SrPd4Sn4 (I4/m); ML-DFT (r2SCAN); luminous transmittance of a 10 nm thick film 18 %
C$_5$H$_{12}$CuClN$_2$S (P-1, triclinic); ML-r²SCAN+rVV10; predicted volume deformation potential of the band gap a$_V$ -0.3 eV
BaYAgSe$_3$ (P2$_1$/m, monoclinic); ML-r²SCAN+rVV10; predicted direct band gap deformation potential ∂E$_g$,dir/∂ln V 1.4 eV
RhAl$_9$Ni$_2$ (P4/mmm, tetragonal); ML-DFT (r2SCAN); cohesive energy E$_c$ 4.3 eV/atom
InAgPaSe3 (Cmcm); ML-r²SCAN+rVV10; DFT+SOC formation energy -0.9 eV/atom
K$_6$O(PO$_4$)Br (F-43m, cubic); ML-r²SCAN shifted to the HSE06 gap; energy at which direct absorption first reaches 10 per micrometre 5.1 eV
ZnAl$_2$TiO$_6$ (C2/c, monoclinic); ML-r²SCAN+U shifted to the HSE06 gap; energy at which direct absorption first reaches 1 per micrometre 5.1 eV
Rb$_8$Al$_4$Sn$_7$GeBi$_4$ (Fddd, orthorhombic); ML-hybrid DFT (HSE06); predicted fundamental gap including spin–orbit effects 0.8 eV
GeSe (Pnma, orthorhombic), 300 K; ML-r²SCAN+rVV10; lattice part of the thermal conductivity along c 2.6 W m-1 K-1
Ti$_3$TaVO$_{11}$ (P2$_1$/m, monoclinic); ML-hybrid DFT (HSE06); α$_e$ 28 Å³ per formula unit
AlAgSi$_4$ (I4$_1$/amd, tetragonal); ML-DFT (r2SCAN); Fermi-level density of states 0.21 per eV per atom
Mg$_2$Zn$_8$Sn (C2/m, monoclinic); ML-DFT (r2SCAN); spectral reflectance R(λ) at 650 nm 83 %